{"formula": "Zn2MnMg12", "sg": "I4/m", "xc": "ML-r²SCAN", "C12 [GPa]": 27}
{"formula": "Ga2Ru2Ca2C", "sg": "C2/m", "xc": "ML-r²SCAN", "C12 [GPa]": 49}
{"formula": "Al2In2Pr", "sg": "P4/nmm", "xc": "ML-r²SCAN", "C12 [GPa]": 52}
{"formula": "SnZrSb2O10", "sg": "I4_1/amd", "xc": "ML-r2SCAN+U", "C12 [GPa]": 73}
{"formula": "SnGd4Te4", "sg": "C2/m", "xc": "ML-r2SCAN+rVV10", "C12 [GPa]": 21}
{"formula": "AlLu2Tl3Cl18", "sg": "P2_12_12", "xc": "ML-r²SCAN", "C12 [GPa]": 13}
{"formula": "Ga2InRh2", "sg": "P4/mbm", "xc": "ML-r²SCAN", "C12 [GPa]": 133}
{"formula": "Ag2Ni5Hf", "sg": "Pc", "xc": "ML-r²SCAN", "C12 [GPa]": 131}
{"formula": "HfSr2S4", "sg": "Pbam", "xc": "ML-r2SCAN+rVV10", "C12 [GPa]": 38}
{"formula": "Pt3Zn2Ge", "sg": "R-3m", "xc": "ML-r²SCAN", "C12 [GPa]": 119}
{"formula": "BaCrAs2O8", "sg": "P-3", "xc": "ML-r2SCAN+U", "C12 [GPa]": 21}
{"formula": "ZrGa2ZnN4", "sg": "Pc", "xc": "ML-r²SCAN", "C12 [GPa]": 124}
{"formula": "ZnHfCo2", "sg": "Fm-3m", "xc": "ML-r²SCAN", "C12 [GPa]": 102}
{"formula": "Pt18Ir12Ga5Zn25", "sg": "Immm", "xc": "ML-r²SCAN", "C12 [GPa]": 168}
{"formula": "In3PuY2Ba3S9", "sg": "P-1", "xc": "ML-r²SCAN", "C12 [GPa]": 25}
{"formula": "Zn2Sn2RhAu", "sg": "R3m", "xc": "ML-r²SCAN", "C12 [GPa]": 90}